Machine-learning estimates, not calculations

At the estimated HSE06 level, the 1NN complex of interstitial Na with the F_i defect in wurtzite ZnO shows a pair binding energy (F_i(-1) + Na_i(+1) → F_i–Na_i(0)) of 0.79 eV.
According to ML-HSE06, Cd on Hf's site next to Sr on Hf's site in HfZrO4 (Pc) (an ordered alloy) has a complex binding energy, Cd_Hf(-2) + Sr_Hf(-2) → Cd_Hf–Sr_Hf(-4) of -0.5 eV.
According to estimated HSE06, the S-on-O substitution and the Y_Ge substitutional defect on neighbouring sites in argutite (GeO2) has an energy gain upon S_O(+1) + Y_Ge(-1) → S_O–Y_Ge(0) of 0.73 eV.
At the ML-predicted HSE06 level, Ti at a site normally held by Hf in the first coordination shell of W substituting for Hf in monoclinic HfO2 shows a complex binding energy for total charge 0 of 0.12 eV.
According to estimated HSE06, a single In atom replacing Ga as a nearest neighbour of substitutional Sr on the Ga site in zinc-blende GaAs has a binding energy (positive if they attract) (Fermi level at mid-gap) of -0.03 eV.
According to estimated HSE06, the Re_Mo substitutional defect adjacent to the Be_Mo substitutional defect in molybdenite (MoS2) (P63/mmc) has a binding energy in the neutral charge state of 1.29 eV.
At the ML-HSE06 level, a complex of one Fe atom in an interstitial position and one O atom in an interstitial position at nearest-neighbour separation in bixbyite In2O3 (Ia-3) shows a fixed-charge binding energy (q = +3) of 0.15 eV.
According to ML-estimated HSE06, the Ba_Zr-O_Zr complex in zircon (ZrSiO4) has a fixed-charge binding energy for Ba_Zr(-2) + O_Zr(-2) → Ba_Zr–O_Zr(-4) of 0.06 eV.
At the ML-HSE06 level, interstitial F in the first coordination shell of one Na atom in an interstitial position in diamond cubic Si (Fd-3m) shows a binding energy of the complex formed via F_i(-1) + Na_i(+1) → F_i–Na_i(0) of 0.82 eV.
According to estimated HSE06, a single Li atom replacing Ga and Mo substituting for Ga side by side in β-Ga2O3 (C2/m) has a binding energy (positive if they attract) (Li_Ga(-2) + Mo_Ga(+1) → Li_Ga–Mo_Ga(-1)) of 1.05 eV.
According to ML-estimated HSE06, the As_Si substitutional defect immediately neighbouring a single Zn atom replacing Ge in zinc-blende SiGe (an ordered alloy) has a fixed-charge binding energy (q = -1) of 1.03 eV.
At the surrogate HSE06 level, the Y_B-V_As pair in zinc-blende BAs shows an energy released by the reaction Y_B(0) + v_As(0) → Y_B–v_As(0) of 2.3 eV.
At the ML-predicted HSE06 level, substitutional manganese on the zirconium sublattice next to a Ti_Zr substitution in monoclinic ZrO2 (P21/c) shows a binding energy of the -1 complex of 0.18 eV.
At the ML-predicted HSE06 level, Nb substituting for B directly beside one Nb atom in place of a host B atom in h-BN (P63/mmc) shows a binding energy (positive if they attract) (Nb_B(-1) + Nb_B(0) → Nb_B–Nb_B(-1)) of 1.85 eV.
According to estimated HSE06, substitutional Fe on the Al site paired with the Fe-on-Al substitution at nearest-neighbour distance in wurtzite AlN has a binding energy for Fe_Al(-1) + Fe_Al(0) → Fe_Al–Fe_Al(-1) of 0.28 eV.
At the estimated HSE06 level, the nearest-neighbour pair of the Mg-on-In substitution and Li occupying one In site in InGaZnO4 (P2/m) (an ordered alloy) shows a pair binding energy for a Fermi level at the conduction band's bottom of -0.73 eV.
At the ML-predicted HSE06 level, Si in place of one P atom beside F replacing a P atom in zinc-blende InP shows an equilibrium binding energy at the conduction band's bottom of 0.3 eV.
At the estimated HSE06 level, Fe on Ti's site next to Nb on Ti's site in rutile TiO2 (P42/mnm) shows a binding energy (positive if they attract) (between neutral defects) of 2.31 eV.
At the surrogate HSE06 level, tantalum substituting for gallium beside aluminum in place of one gallium atom in wurtzite GaN shows an energy gain upon Al_Ga(0) + Ta_Ga(+1) → Al_Ga–Ta_Ga(+1) of 0.03 eV.
According to ML-HSE06, the 1NN complex of a single N atom replacing Ge with the Li interstitial in diamond-cubic Ge has a Fermi-level-dependent binding energy at mid-gap of 0.98 eV.
At the ML-predicted HSE06 level, Te on Se's site next to interstitial Cu in 2H-WSe2 shows a Fermi-level-dependent binding energy at mid-gap of 0 eV.
According to ML-predicted HSE06, F on O's site next to interstitial Al in α-Al2O3 has a binding energy for E_F pinned at the valence band's top of -1.2 eV.
According to ML-HSE06, the Hf_Y-Nb_Y complex in bixbyite Y2O3 has a binding energy for Hf_Y(-1) + Nb_Y(0) → Hf_Y–Nb_Y(-1) of 0.32 eV.
According to surrogate HSE06, a pair made of a F substitutional on O and a vanadium interstitial defect in sinoite (Si₂N₂O) has a complex binding energy (E_F = E_v + E_g/2, positive = bound) of 0.8 eV.
According to ML-HSE06, Sc on the La sublattice with the O monovacancy as its nearest neighbour in hexagonal La2O3 (P-3m1) has a binding energy (positive if they attract) (Fermi level at the conduction band's bottom) of -0.07 eV.
According to surrogate HSE06, a single Ti atom replacing Si immediately neighbouring Br occupying one Si site in 4H-SiC has a binding energy of the pair in charge state -1 of 0.54 eV.
At the ML-estimated HSE06 level, S on F's site next to Ti on Ca's site in fluorite CaF2 shows a binding energy (positive if they attract) (S_F(-1) + Ti_Ca(0) → S_F–Ti_Ca(-1)) of 0.95 eV.
According to ML-predicted HSE06, the nearest-neighbour configuration of a single Na atom replacing La and a single O vacancy in rhombohedral LaAlO3 (R-3c) has a binding energy (positive if they attract) (Na_La(-2) + v_O(+1) → Na_La–v_O(-1)) of 0.42 eV.
According to ML-predicted HSE06, the Na interstitial as a nearest neighbour of the Cu_i defect in α-quartz SiO2 has a Fermi-level-dependent binding energy at the conduction band's bottom of -0.01 eV.
At the surrogate HSE06 level, Al on Cu's site next to Sr on Cu's site in cuprite (Cu2O) shows a binding energy, neutral complex from neutral partners of 0.34 eV.
At the estimated HSE06 level, substitutional P on the C sublattice next to Zn replacing a C atom in C (Fd-3m) shows a pair binding energy at total charge +1 of 1.09 eV.
According to ML-HSE06, the As_Ga-Na_i complex in zinc-blende GaP has a neutral-state association energy of 0.37 eV.